# ML estimates for real and hypothetical materials

[ML-r²SCAN+rVV10] amorphous 75ZnO·25GeO2 (remark: a learned potential made the glass): mean coordination of the cations = 4.2
[ML-r²SCAN+rVV10] amorphous 24.2Ga2O3·39.8GeO2·36ZnO (remark: a learned potential made the glass): mean coordination of the cations = 4.4
[ML-r²SCAN+rVV10] amorphous 75SiO2·20.6Al2O3·4.4Y2O3 (remark: a learned potential made the glass): mean coordination of the cations = 4.2
[ML-r²SCAN+rVV10] amorphous (In2O3)0.667(MgO)0.333 (remark: a learned potential made the glass): mean coordination of the cations = 5.4
[ML-r²SCAN+rVV10] amorphous Bi61Al27Ca12 oxynitride with 22% N (remark: a learned potential made the glass): mean coordination of the cations = 4.7
[ML-r²SCAN+rVV10] amorphous Ta62Zn20Si12Zr6 oxide (remark: a learned potential made the glass): mean coordination of the cations = 5.3
[ML-r²SCAN+rVV10] amorphous Si0.7Sr0.3O0.868N0.555 (remark: a learned potential made the glass): mean coordination of the cations = 4.8
[ML-r²SCAN+rVV10] amorphous Zn33Sn26Ga23Zr18 oxide (remark: a learned potential made the glass): mean coordination of the cations = 5.2
[ML-r²SCAN+rVV10] amorphous Si83Mo17 oxynitride with 11% N (remark: a learned potential made the glass): mean coordination of the cations = 4.2
[ML-r²SCAN+rVV10] amorphous 50.6HfO2·23.5La2O3·25.9TiO2 (remark: a learned potential made the glass): mean coordination of the cations = 6.5
[ML-r²SCAN+rVV10] amorphous Ti80Ge12Nb8 oxide (remark: a learned potential made the glass): mean coordination of the cations = 5.5
[ML-r²SCAN+rVV10] amorphous 36.2B2O3·46.2CaO·17.7K2O (remark: a learned potential made the glass): mean coordination of the cations = 4.9
[ML-r²SCAN+rVV10] amorphous 48.9HfO2·26.7SiO2·11.1Lu2O3·13.3SrO (remark: a learned potential made the glass): mean coordination of the cations = 5.8
[ML-r²SCAN+rVV10] amorphous 58WO3·42SnO2 (remark: a learned potential made the glass): mean coordination of the cations = 5.3
[ML-r²SCAN+rVV10] amorphous 27.3Al2O3·51.8ZrO2·16.5La2O3·4.3SiO2 (remark: a learned potential made the glass): mean coordination of the cations = 5.8
[ML-r²SCAN+rVV10] In2O3-ZnO-SnO2 glass (molar ratio 63.9:29.5:6.6) (remark: a learned potential made the glass): mean coordination of the cations = 5.4
[ML-r²SCAN+rVV10] amorphous 41.1Sc2O3·20.2La2O3·38.7CaO (remark: a learned potential made the glass): mean coordination of the cations = 5.9
[ML-r²SCAN+rVV10] amorphous Zr81Y19 oxynitride with 29% N (remark: a learned potential made the glass): mean coordination of the cations = 6.1
[ML-r²SCAN+rVV10] amorphous (ZrO2)0.88(SrO)0.12 (remark: a learned potential made the glass): mean coordination of the cations = 6.5
[ML-r²SCAN+rVV10] amorphous 57.5Al2O3·26.8SrO·15.7ZnO (remark: a learned potential made the glass): mean coordination of the cations = 4.7
[ML-r²SCAN+rVV10] amorphous (Al2O3)0.754(ZrO2)0.246 (remark: a learned potential made the glass): mean coordination of the cations = 4.9
[ML-r²SCAN+rVV10] amorphous 70.1TiO2·19.5Ta2O5·10.4Al2O3 (remark: a learned potential made the glass): mean coordination of the cations = 5.4
[ML-r²SCAN+rVV10] amorphous 72ZnO·24SnO2·4WO3 (remark: a learned potential made the glass): mean coordination of the cations = 4.7
[ML-r²SCAN+rVV10] amorphous Ta52Si30Hf18 oxide (remark: a learned potential made the glass): mean coordination of the cations = 5.1